A fitted model's guesses for real and hypothetical materials

| Crystal | Theory | Remark | Barrier height Φ_Bn [eV] |
|---|---|---|---|
| monolayer TiS3 supported on Au(110) | ML-r2SCAN+rVV10 with HSE06 band edges | this method failed a lab check | 0.22 |
| monolayer SnS2 supported on Hf(0001) | ML-r2SCAN+rVV10 with HSE06 band edges | this method failed a lab check | 1.11 |